Machine-learning estimates, not calculations

- half-Heusler YPtSb(110)/cubic RbBr(110) stack: estimated r2SCAN+rVV10 work of separation 0.8 J/m²
- CsCl-type SmRh(110)/tetragonal Ta2Ni(211) stack: estimated r2SCAN+rVV10 work of separation 3.7 J/m²
- Pt(111) on N-ended Ti3AlN(001) (antiperovskite structure): estimated r2SCAN+rVV10 (remark: this method has passed no lab check, and failed one on pairs that react) work of separation 4.5 J/m²
- Pnma HfSi(001) on Fm-3m NiSi2(111): estimated r2SCAN+rVV10 work of separation 2.9 J/m²
- rhombohedral NaTlO2(10-14)/cubic ZnSe(110) stack: estimated r2SCAN+rVV10 work of separation 0.5 J/m²
- cubic LaH2(110)/tetragonal CuInSe2(110) stack: estimated r2SCAN+rVV10 (remark: this method failed a lab check: work of separation) work of separation 2 J/m²
- P-43m Cu3NbS4(110) on Pmc21 AlGaN2(100) [wurtzite (11-20)]: estimated r2SCAN+rVV10 work of separation 0.9 J/m²
- cubic LaPb3(100)/tetragonal AgYTe2(001) stack: estimated r2SCAN+rVV10 (remark: this method failed a lab check: work of separation) work of separation 0.9 J/m²
- Ag(001)/Al-ended γ-LiAlO2-structured LiAlO2(101): estimated r2SCAN+rVV10 (remark: this method failed a lab check: a work of adhesion's change between two substrates) work of separation 0.9 J/m²
- cubic MgAg(110)/monoclinic CoGe(100) stack: estimated r2SCAN+rVV10 work of separation 2.3 J/m²
- hexagonal NiAs(10-10)/hexagonal TiB2(0001) stack: estimated r2SCAN+rVV10 work of separation 3.9 J/m²
- Ni(111) on VB(111) (CrB structure): estimated r2SCAN+rVV10 (remark: this method has passed no lab check, and failed one on pairs that react) work of separation 5 J/m²
- Pnma LaYO3(100) on Fddd Ag2SeO4(011): estimated r2SCAN+rVV10 work of separation 1.3 J/m²
- hexagonal MgB2(10-11)/hexagonal Re(10-11) stack: estimated r2SCAN+rVV10 work of separation 4.5 J/m²
- tetragonal CuInSe2(110)/tetragonal Cu2ZnSiTe4(110) stack: estimated r2SCAN+rVV10 work of separation 0.7 J/m²
- stannite Cu2CdSnTe4(001)/TiO2(110) [P42/mnm] stack: estimated r2SCAN+rVV10 work of separation 0.4 J/m²
- cubic Ti2C(111)/trigonal TiS2(0001) stack: estimated r2SCAN+rVV10 (remark: this method failed a lab check: work of separation) work of separation 3.9 J/m²
- rhombohedral CuAlO2(01-12)/rhombohedral MoS2(0001) stack: estimated r2SCAN+rVV10 work of separation 0.5 J/m²
- bcc Cr(111)/cubic Laves phase YPt2(111) stack: estimated r2SCAN+rVV10 work of separation 3.7 J/m²
- hexagonal NbB2(0001)/trigonal Ge2As2Te5(0001) stack: estimated r2SCAN+rVV10 (remark: this method failed a lab check: work of separation) work of separation 2.1 J/m²
- I4/mmm In(110) on Fm-3m VH2(111): estimated r2SCAN+rVV10 work of separation 1.2 J/m²
- cubic Laves phase HfMo2(110)/cubic SnTe(100) stack: estimated r2SCAN+rVV10 (remark: this method failed a lab check: work of separation) work of separation 3.2 J/m²
- rhombohedral SrNiF6(11-20)/cubic CsBr(100) stack: estimated r2SCAN+rVV10 work of separation 0.4 J/m²